Q: What does ML-r²SCAN+U give for gallium chromium oxide (Ga4Cr2O9) (space group P-3c1) (at 300 K)?
A: The lattice thermal conductivity at a grain size of 100 nm is 7.4 W/m-K.

Task: estimate the ML-r²SCAN+rVV10 result for thallium thulium selenide (TlTmSe2) (space group R-3m) (at 300 K).
Answer: lattice thermal conductivity at a grain size of 100 nm 1.25 W/m-K